{"formula": "KNaAs2Se2S2O16", "sg": "P-1", "xc": "ML-r²SCAN", "r2SCAN band gap without spin-orbit coupling [eV]": 4.32}
{"formula": "InAl7As8", "sg": "P1", "xc": "ML-r²SCAN", "r2SCAN band gap without spin-orbit coupling [eV]": 1.89}
{"formula": "MgScH9C9NO4", "sg": "P-1", "xc": "ML-r²SCAN", "r2SCAN band gap without spin-orbit coupling [eV]": 3.45}
{"formula": "Rb2Li2PuSe4", "sg": "C2/m", "xc": "ML-r²SCAN", "r2SCAN band gap without spin-orbit coupling [eV]": 0.71}
{"formula": "C18H8Cl4O2", "sg": "C2/m", "xc": "ML-r²SCAN", "r2SCAN band gap without spin-orbit coupling [eV]": 2.58}
{"formula": "Fe3Zn2Ta3O14", "sg": "R-3m", "xc": "ML-r²SCAN", "r2SCAN band gap without spin-orbit coupling [eV]": 1.66}
{"formula": "SrLaAgTe2S", "sg": "Cmcm", "xc": "ML-r²SCAN", "r2SCAN band gap without spin-orbit coupling [eV]": 1.29}
{"formula": "BaLaAuS3", "sg": "R-3c", "xc": "ML-r²SCAN", "r2SCAN band gap without spin-orbit coupling [eV]": 2.12}